{"formula": "SiSe3", "sg": "P1", "xc": "ML-r2SCAN", "electronic permittivity by r2SCAN": 5.76}
{"formula": "TaCo3Ga2", "sg": "P-3m1", "case": "(0001) surface", "xc": "ML-r2SCAN", "surface energy [J/m²]": 2.01}
{"formula": "Y(0001) on ZrSiO4(100) (zircon structure)", "xc": "ML-r2SCAN+rVV10 with HSE06 band edges", "electron barrier [eV]": 1.29}
{"formula": "Si0.09375Ge0.90625/Al0.9375Ga0.0625As0.9375Sb0.0625 heterojunction, pseudomorphic on Ge(110)", "xc": "ML-HSE06+SOC", "remark": "this method failed a lab check", "hole barrier from the first layer into the second [eV]": 0.99}
{"formula": "CrWO6", "sg": "P-31m", "xc": "ML-r2SCAN", "static permittivity": 55.4}
{"formula": "tetragonal Ir4BaP4", "sg": "P4/mmm", "xc": "ML-r2SCAN", "energy of formation [eV per atom]": -0.75}
{"formula": "tetragonal Zr4MnN5(001) slab", "sg": "I4/m", "xc": "ML-LDA", "work function [eV]": 2.75}
{"formula": "non-crystalline 78.6Ta2O5-21.4SrO (mol%)", "xc": "ML-r2SCAN with HSE06's shift", "remark": "a learned potential made the glass; this method failed a lab check", "estimated Tauc gap [eV]": 4.69}
{"formula": "orthorhombic HfSc2MgSe6", "sg": "Pmmn", "xc": "ML-r2SCAN", "electronic permittivity by r2SCAN": 7.78}
{"formula": "Hf10Ge9TeO40", "sg": "C2", "xc": "ML-r2SCAN", "static permittivity": 19.2}
{"formula": "SrZnPF", "sg": "P4/nmm", "case": "Cu on Sr's site", "xc": "ML-r2SCAN with HSE06 band edges", "remark": "further charges may be stable", "transition level above valence band (0/-1) [eV]": 0.23}
{"formula": "β-Al0.25In0.25Ga1.5O3/β-Al1.25Ga0.75O3 heterojunction, pseudomorphic on β-Ga2O3(001)", "xc": "an ML model of a dielectric-dependent hybrid+SOC", "remark": "this method failed a lab check", "hole barrier from the first layer into the second [eV]": 0.20}
{"formula": "rhombohedral Zr3Y5Sb8", "sg": "R-3m", "xc": "ML-r2SCAN", "resistivity at 300 K [μΩ cm]": 28.9}
{"formula": "non-crystalline Al0.73Si0.21Zr0.06O0.718N0.611", "xc": "ML-r2SCAN+rVV10", "remark": "a learned potential made the glass", "formation energy [eV/atom]": -2.27}
{"formula": "R-3m Bi4Se3(0001) deposited on Cmcm Ta3N5(001)", "xc": "ML-r2SCAN+rVV10", "remark": "this method failed a lab check", "work of separation [J/m²]": 0.58}
{"formula": "hexagonal PdYGe", "sg": "P6_3/mmc", "xc": "ML-r2SCAN", "shear modulus [GPa]": 39.3}
{"formula": "monoclinic C23H28N2O5", "sg": "C2", "xc": "ML-r2SCAN+rVV10", "energy of formation [eV per atom]": -0.22}
{"formula": "trigonal CuCoHf2Ge2", "sg": "P3m1", "xc": "ML-r2SCAN", "estimated band gap [eV]": 0.00}
{"formula": "P6_3/mmc Cd(10-10) deposited on I4/mcm KN3(112)", "xc": "ML-r2SCAN+rVV10", "remark": "this method failed a lab check", "work of separation [J/m²]": 0.33}
{"formula": "cubic caesium fluoride (CsF)", "sg": "Pm-3m", "xc": "ML-r2SCAN", "electronic permittivity by r2SCAN": 2.52}
{"formula": "triclinic Pd2Sr3O6", "sg": "P1", "xc": "ML-r2SCAN", "electronic permittivity": 5.27}
{"formula": "PdSb2/InAs(100) stack", "xc": "ML-r2SCAN with HSE06 band edges", "remark": "this method failed a lab check", "electron barrier [eV]": -0.25}
{"formula": "tetragonal ordered CaMgGe0.5Si0.5", "sg": "P4mm", "case": "missing Mg atom", "xc": "ML-r2SCAN with HSE06 band edges", "remark": "further charges may be stable", "transition level above valence band (0/-1) [eV]": 0.00}
{"formula": "monoclinic In3CuNa2", "sg": "Cm", "xc": "ML-r2SCAN", "plasma frequency [eV]": 4.74}